# Estimates from a network trained on simulations for known or invented materials (not simulated directly)

With ML-r²SCAN, we obtain for the lanthanum palladium gold antimonide La2Pd4AuSb3 (P-4m2) a resistivity–mean free path product (ρλ) of 22.0 ×10⁻¹⁶ Ω m².
With ML-r²SCAN, we obtain for intermetallic RhCu2AgAu (C2/m) a resistivity–mean free path product (ρλ) of 13.1 ×10⁻¹⁶ Ω m².
With ML-r²SCAN, we obtain for intermetallic La6Mg2Pd (Immm) a resistivity–mean free path product (ρλ) of 32.5 ×10⁻¹⁶ Ω m².
With ML-r²SCAN, we obtain for intermetallic WCuNi2 (Amm2) a resistivity–mean free path product (ρλ) of 10.9 ×10⁻¹⁶ Ω m².
Calculations on PtGeZr4 (Pm) with ML-r²SCAN yield a resistivity–mean free path product (ρλ) of 19.8 ×10⁻¹⁶ Ω m².
With ML-r2SCAN+rVV10, we obtain for Ba2Ti15ZnPd5 (Immm) a resistivity–mean free path product (ρλ) of 24.5 ×10⁻¹⁶ Ω m².
Calculations on intermetallic Ca3Ni8Sn (R-3m) with ML-r²SCAN yield a resistivity–mean free path product (ρλ) of 17.8 ×10⁻¹⁶ Ω m².
With ML-r²SCAN, we obtain for intermetallic Ca3Al2Sn4 (C2/m) a resistivity–mean free path product (ρλ) of 98 ×10⁻¹⁶ Ω m².
With ML-r²SCAN, we obtain for LaAg3Ba (P21/m) a resistivity–mean free path product (ρλ) of 28.1 ×10⁻¹⁶ Ω m².
With ML-r²SCAN, we obtain for RbZnSiAg6 (P-42m) a resistivity–mean free path product (ρλ) of 18.4 ×10⁻¹⁶ Ω m².
With ML-r²SCAN, we obtain for Ca9Zr4 (I4/m) a resistivity–mean free path product (ρλ) of 42.3 ×10⁻¹⁶ Ω m².
With ML-r2SCAN+rVV10, we obtain for BaLuYSn2Se (I-4m2) a resistivity–mean free path product (ρλ) of 40.5 ×10⁻¹⁶ Ω m².
With ML-r²SCAN, we obtain for Zr2Pd3NiFe4 (P-4m2) a resistivity–mean free path product (ρλ) of 14.3 ×10⁻¹⁶ Ω m².
With ML-r²SCAN, we obtain for Ta2Mn3V3Fe2W10 (Amm2) a resistivity–mean free path product (ρλ) of 18.8 ×10⁻¹⁶ Ω m².
Calculations on intermetallic NbRh3Ga2 (P4/mmm) with ML-r²SCAN yield a resistivity–mean free path product (ρλ) of 13.0 ×10⁻¹⁶ Ω m².
With ML-r²SCAN, we obtain for intermetallic KAlZn2Ga (P4/mmm) a resistivity–mean free path product (ρλ) of 16.1 ×10⁻¹⁶ Ω m².